About these data: all values are estimated by a machine-learned model of the named method and are neither calculated nor measured. Some random noise has been added.

Going by estimated r2SCAN+rVV10, the relaxed work of separation for Co(0001) on X1 oxyorthosilicate-type La2SiO5(100) with a sheet density of 1.3e15 H atoms per cm² between them (remark: this method failed a lab check: a work of adhesion's change between two substrates) should be 0.7 J/m².
Our estimated r2SCAN+rVV10 estimate of the relaxed adhesion energy (work per area to split the interface, minimized over which surface keeps the impurity) for Bi(0001)/NiSi(011) (MnP structure) with 12.9 O atoms per square nanometre between film and substrate (remark: this method has passed no lab check, and failed one on pairs that react) is 0.3 J/m2.
The short answer is that the estimated r2SCAN relaxed separation work (lower of the values for leaving the impurity on the film or on the substrate) for the Cu(111)/Zr-ended aluminium diboride-type ZrB2(0001) boundary decorated with C at a dose of 4.9e14 cm^-2 (remark: not checked against measurements) is 3.53 J/m2.
In the estimated r2SCAN+rVV10 description of Sn(100) on V-ended SrVO3(001) (cubic perovskite structure) with 6.9 S atoms per square nanometre where the two meet (remark: this method has passed no lab check, and failed one on pairs that react), the interfacial work of separation (both surfaces relaxed, impurity retained by the one that binds it more strongly) is 0.8 J/m2.
For a system consisting of Ba(110) on anti-CdI2-type Ta2C(01-11) with C at an areal density of 11.5 nm^-2 trapped beneath the film (remark: this method has passed no lab check, and failed one on pairs that react), the estimated r2SCAN+rVV10 separation energy per unit area (after relaxation, impurity kept on the side that minimizes the energy) is 1.9 J/m².
With the estimated r2SCAN+rVV10 functional, the interfacial work of separation (both surfaces relaxed, impurity retained by the one that binds it more strongly) for Co(0001) on orthorhombic perovskite-type LaScO3(100) with 8.7e14 H atoms per square centimetre where the two meet (remark: this method failed a lab check: a work of adhesion's change between two substrates) works out to 0.96 J/m2.
Estimated r2SCAN+rVV10 predicts the work of separation for Ag(111)/Ti-ended Ti5Si3(10-11) (Mn5Si3 structure) with Cr at an areal density of 13.1 nm^-2 between film and substrate (remark: this method has passed no lab check, and failed one on pairs that react) to be about 2.6 J/m².
For Ru(0001) on B-ended aluminium diboride-type VB2(0001) with N at a coverage of 0.44 ML between them (remark: this method has passed no lab check, and failed one on pairs that react), we find the estimated r2SCAN+rVV10 relaxed separation work to be 2.7 J/m².
The estimated r2SCAN number for the relaxed separation energy per unit area of the Pd(001)/Al2O3(11-20) (corundum structure) boundary decorated with 4.2 atoms of Ti per square nanometre (remark: not checked against measurements) is about 1.21 J/m2.
At the estimated r2SCAN level, the work of adhesion (energy per area to part the interface into relaxed surfaces, leaving the impurity where the energy is lower) for CuAu(101) on YB6(111) (calcium hexaboride structure) with 12.1 atoms/nm² of Cr trapped beneath the film (remark: not checked against measurements) is 2.6 J/m².
